Estimates, from a fitted model

# ML-estimated cell parameter c [Å]; ML-estimated heat conductivity [W/(m K)]; ML-estimated bulk modulus [GPa]; ML-estimated ΔH_f [eV/atom]; ML-estimated Debye temperature [K]
rhombohedral Ba3Sc2P6H6O18 (R-3, rhombohedral): 12.31 2.12 44 -2.5 360
tetragonal KCoF4 (I-4c2, tetragonal): 8.89 2.63 43 -2.5 330
Y3Al3FeGe2 (P-62m): 3.937 4.92 90 -0.74 410
hexagonal PdZrTl (P-62m, hexagonal): 3.982 6.9 130 -0.56 240
tetragonal Al3Sn (I4/mmm, tetragonal): 6.16 99 65 0.00 290
tetragonal MgTmPb (I4/mmm, tetragonal): 7.21 12.1 57 -0.52 210
Sm0.8Dy0.2PS4 (I41/acd): 13.64 1.34 44 -1.2 270
rhombohedral SrSiF6 (R-3m, rhombohedral): 7.95 3.12 63 -3.8 380